{"compound": "Zr3GeN", "space_group": "Cmcm", "method": "ML-r2SCAN+rVV10", "modulus of rigidity [GPa]": 98}